crystal	symmetry	method	result
Pu2HfTl8Se10	Pa-3	ML-r2SCAN+D4	net magnetic moment μ 0.00 μ_B/atom
Ba2FeRbMo6	I4/mmm, #139	ML-r2SCAN+U	width of the hyperbolic frequency range 0.00 eV
ThNiI6	P-31m, #162	ML-r2SCAN+rVV10	energy of formation including the spin-orbit interaction -0.9 eV/atom
RaGaAlO4	C2, #5	ML-r2SCAN shifted to the HSE06 gap	long-wavelength refractive index 1.7